Estimates only: a machine-learned model predicted what each named method would give, and no value below is a calculation or measurement. Some random noise has been added.

Going by surrogate HSE06, the trap binding energy (last interstitial only, all species neutral, positive if trapped) for the Mo interstitial attached to a vacant site bordered by one Sb in substitutional positions in silicon should be about 3.0 eV.
The predicted dopant segregation energy (best interface site relative to the semiconductor interior, negative if the interface is preferred) for the Nb_i defect at the boundary between Si(001) and a film of PtGe2 (remark: an idealized interface), using surrogate r2SCAN, is about -1.88 eV.
This section concerns a defect pair in bulk 2H-WS2 with an interstitial Al atom next to Ca occupying one W site (remark: all defects neutral), whose defect-pair binding energy in surrogate HSE06 is 1.8 eV.
For the S-on-Si substitution at the Rh2Si (Co2Si type)/SiGe(001) interface (remark: an idealized interface), surrogate r2SCAN gives the interfacial segregation energy (energy at the preferred interface site, taking the semiconductor interior as zero) as -2.0 eV.
At the surrogate r2SCAN+rVV10 level, the relaxed adhesion energy (work per area to split the interface, minimized over which surface keeps the impurity) for NiAl(110) on orthorhombic perovskite-type LaScO3(100) with N impurities at 5.5e14 cm⁻² between them (remark: this method failed a lab check: a work of adhesion's change between two substrates) is 2.3 J/m2.
The value we adopt for the surrogate r2SCAN interfacial segregation energy of the Mn_i defect at the boundary between Ge(001) and a film of YCu2 (remark: an idealized interface) is about -3.0 eV.
According to surrogate HSE06, the association energy (energy released on pairing, with all species neutral) for As on the S sublattice in the first coordination shell of the Hf adatom in monolayer MoS2 equals 1.0 eV.
Question: For Ce(111) deposited over a sheet density of 2.3e14 Cr atoms per cm² on delafossite-type PtCoO2(11-20) (remark: not checked against measurements), what is the film-substrate work of separation (including relaxation, with the impurity remaining on the surface where it is more stable) in surrogate r2SCAN? Answer: 5.4 J/m².
The surrogate HSE06 prediction for the sequential binding energy (energy with which the preformed neutral cluster holds one further neutral interstitial) of interstitial Ag held at the vacancy-centred AsV cluster in Si (Fd-3m) is 4.2 eV.
Question: For one Li atom in an interstitial position where alpha-FeSi2 meets SiGe(001) (remark: an idealized interface), what is the interface segregation energy in surrogate r2SCAN? Answer: about -1.2 eV.
In the case of an interface between ZrAg (relaxed from COD 1509569) and Si(001) containing the Zn interstitial (remark: an idealized interface), the dopant segregation energy (positive if the dopant prefers the semiconductor interior to every interface site) from surrogate r2SCAN is -3.2 eV.
